Machine-learning estimates, not calculations

WC (11-20) covered by Sb (01-15) | surrogate r2SCAN+rVV10 | work of separation (WoS) 2.16 J/m2
Ba4Sb2O (001) covered by Ru2Si (001) | surrogate r2SCAN+rVV10 (remark: this method failed a lab check: work of separation) | work of separation (WoS) 1.6 J/m2
P63/mmc C(0001) on I41/amd WB(001) | surrogate r2SCAN+rVV10 | work of separation (WoS) 0.45 J/m2
Ta2C (10-10) covered by Fe2B (101) | surrogate r2SCAN+rVV10 | work of separation (WoS) 5.43 J/m2
Ag2SO4 (011) covered by MnSb (10-10) | surrogate r2SCAN+rVV10 (remark: this method failed a lab check: work of separation) | work of separation (WoS) 0.99 J/m2
Fm-3m Ir2P(111) on Pnma Ca2Sn(001) | surrogate r2SCAN+rVV10 (remark: this method failed a lab check: work of separation) | work of separation (WoS) 2.45 J/m2
CuAl2 (101) covered by ScPt3 (100) | surrogate r2SCAN+rVV10 | work of separation (WoS) 4.37 J/m2
Bi2SiO5 (100) covered by Rb2Se (110) | surrogate r2SCAN+rVV10 | work of separation (WoS) 0.8 J/m2
NbSi2 (0001) covered by monoclinic MoO2 (10-1) | surrogate r2SCAN+rVV10 | work of separation (WoS) 2.13 J/m2
corundum-type Ga2O3 (0001) with an Ag (111) overlayer | surrogate r2SCAN+rVV10 (remark: this method failed a lab check: a work of adhesion's change between two substrates) | interfacial cleavage energy 1 J/m2
Te (10-10) covered by B2O3 (01-11) | surrogate r2SCAN+rVV10 | work of separation (WoS) 0.23 J/m2
TaN-terminated ε-TaN-type TaN (11−21) with an Y (0001) overlayer | surrogate r2SCAN+rVV10 (remark: this method has passed no lab check, and failed one on pairs that react) | interfacial cleavage energy 3.25 J/m2
P4132 Ta3Al2C(100) on F-43m BP(100) | surrogate r2SCAN+rVV10 (remark: this method failed a lab check: work of separation) | work of separation (WoS) 3.55 J/m2
Fm-3m Fe3Si(100) on P-3m1 AgScSe2(10-12) | surrogate r2SCAN+rVV10 (remark: this method failed a lab check: work of separation) | work of separation (WoS) 1.99 J/m2
R-3m B6O(0001) on F-43m BN(111)B | surrogate r2SCAN+rVV10 | work of separation (WoS) 4.36 J/m2
I41md NbAs(001) on I4/mcm TiSb2(101) | surrogate r2SCAN+rVV10 | work of separation (WoS) 3.37 J/m2
Cu (110) covered by TaSb2 (10-1) | surrogate r2SCAN+rVV10 | work of separation (WoS) 1.9 J/m2
Fm-3m Pt(111) on I4/m Nb5Te4(100) | surrogate r2SCAN+rVV10 | work of separation (WoS) 1.66 J/m2
hexagonal Co (10-11) covered by ZrB2 (11-20) | surrogate r2SCAN+rVV10 | work of separation (WoS) 4.05 J/m2
FeSe2 (010) covered by ZrSi2 (001) | surrogate r2SCAN+rVV10 (remark: this method failed a lab check: work of separation) | work of separation (WoS) 1.63 J/m2
ZnAl2O4 (100) covered by CoB (110) | surrogate r2SCAN+rVV10 (remark: this method failed a lab check: work of separation) | work of separation (WoS) 2.88 J/m2
Mo3B2 (201) covered by ZrAl3 (101) | surrogate r2SCAN+rVV10 | work of separation (WoS) 3.59 J/m2
WSi2 (110) covered by Ir3Si (101) | surrogate r2SCAN+rVV10 | work of separation (WoS) 4.7 J/m2
ScB2 (10-11) covered by Ir3Si (101) | surrogate r2SCAN+rVV10 | work of separation (WoS) 4.43 J/m2